These calculated values have been blurred a little, so none is exact.

Result for an interfacial Te_Ge or Te_Si defect in the Ge/Si(001) heterostructure (1.69×10¹⁴ per cm²), approximate DFT (r2SCAN) level, segregation energy from bulk Ge: -0.1 eV.
The approximate HSE06 + spin-orbit coupling value of the ΔE$_c$ (second layer relative to the first layer) for the InP–MgTe$_{0.1875}$Se$_{0.8125}$ heterointerface, pseudomorphic on InP(110) (remark: this method failed a lab check: barrier for electrons) is about 0.9 eV.
Within the approximate hybrid DFT (HSE06) approximation, the metastable transition level ε(2+/1+) measured down from the CBM for the vacancy-hydrogen pair ($\mathrm{V_{O}}$–$\mathrm{H_{i}}$) in α-Al$_2$O$_3$ (R-3c) (remark: the atom fills the vacancy) takes the value about 7.57 eV.
The impurity segregation energy (interface minus bulk In$_{0.5}$Al$_{0.5}$As) obtained with approximate DFT (r2SCAN) for P substituting for As at the In$_{0.5}$Al$_{0.5}$As/In$_{0.5}$Ga$_{0.5}$As(001) heterointerface (1.44×10¹⁴ per cm²) is -0.02 eV.
When $\mathrm{K_{i}}$ diffusion in polar orthorhombic HfO$_2$ (charge state +1) is treated with approximate hybrid DFT (HSE06), the migration barrier along [1 0 0] is about 1.4 eV.
Question: For a Ru (10-15) grain boundary with interstitial S at site 3 and substitutional O at the loose site, what is the grain boundary segregation energy per defect in approximate DFT (r2SCAN)? Answer: about -1.5 eV.
Entry for the monoclinic Ga$_2$Se$_3$(010)/cubic Ar(100) heterointerface: approximate r2SCAN+rVV10 with HSE06 band edges ΔE$_v$ (film relative to the substrate) = about 4.88 eV.
Method: approximate DFT (r2SCAN); property: impurity segregation energy (interface minus bulk Si$_{0.5}$Ge$_{0.5}$); structure: F_i at the Si$_{0.5}$Ge$_{0.5}$/Si(001) heterointerface (1.69×10¹⁴ per cm²) (remark: the alloy is an ordered stand-in); value: about 0.05 eV.
Going by approximate HSE06 + spin-orbit coupling, the E$_{seg}$ (bulk → site) for sample 4 of the contact of amorphous Ti$_{0.50}$(Si,Ge)0.50 on Si$_{0.5}$Ge$_{0.5}$ with Ge replaced by Al at plane 5, site 3 (1 Ge and 3 Si neighbours) should be -0.51 eV.
